| Crystal | Space group | Method | Remark | Result |
|---|---|---|---|---|
| FNSSiSn | Pmn21, orthorhombic | ML-r2SCAN+rVV10 shifted to the HSE06 gap | - | limiting efficiency of a 0.5-micrometre-thick solar cell based on the direct absorption spectrum 2 % |
| Ga2InNb3O12 | P-4n2, tetragonal | ML-r2SCAN shifted to the HSE06 gap | - | n_o(589 nm) 2.3 |
| MoSi2-type TaNi2 (001) covered by C15 PrMg2 (110) | - | ML-r2SCAN+rVV10 | - | CPD -1.9 eV |
| CdCuRbS2 | Cmme, orthorhombic | ML-r2SCAN + spin-orbit coupling | - | valence-band spin-splitting energy 0.0 meV |
| AlCa2InSe5 | Cmc21, orthorhombic | ML-r2SCAN+rVV10 | - | vibrational zero-point energy 29 meV atom⁻¹ |
| hexagonal BeO (10-10) deposited on rhombohedral NaErS2 (10-14) | - | ML-r2SCAN+rVV10 with HSE06 band edges | 4f levels left out | conduction band discontinuity ΔE_c (positive if higher in BeO) 4.0 eV |
| CuGeLa2 | P21/m, monoclinic | ML-r2SCAN | - | largest phonon band gap 6 cm-1 |
| α-SnWO4 (010) covered by hexagonal LaSeF (0001) | - | ML-r2SCAN+rVV10 | - | interface dipole 0.2 eV |